Surrogate-model predictions

According to ML-predicted HSE06, substitutional Al on the O site with the Ca_Al substitutional defect as its nearest neighbour in α-Al2O3 has an energy gain upon Al_O(0) + Ca_Al(-1) → Al_O–Ca_Al(-1) of 0.65 eV.
According to ML-predicted r2SCAN, diffusing He interstitials carrying total charge +2 in AlN (P63mc) (wurtzite) has a hopping barrier for long-range diffusion of 1.85 eV.
According to surrogate HSE06, P on interstitial sites, q = +3 in HfO2 (monoclinic) has an activation energy for migration of 2.57 eV.
According to ML-estimated HSE06, a single Cl atom replacing C paired with a single Te atom replacing C at nearest-neighbour distance in 4H-SiC has a binding energy when E_F lies at the valence band's top of -2.17 eV.